Neural-network predictions for real and hypothetical materials (not calculations):

compound & symmetry & method & result \\
\hline
V$_3$CoRu$_2$ & #123 & ML-DFT-r2SCAN & density of states at the Fermi level with spin-orbit coupling 0.87 per eV per atom \\
Zr4Ta14Cu3C19 & I4/m & ML-DFT-r2SCAN & magnetic polarization J 0.018 T \\
Fd-3m La2Zr2O7(110) on P63/mmc MoSe2(0001), fit 2 & - & ML-r2SCAN+rVV10 & shortest distance across the interface 3.07 angstrom \\
CuCd$_2$AlTe$_4$ & #121 & ML-DFT-r2SCAN & highest e$_{31}$,f under substrate clamping 0.084 C/m² \\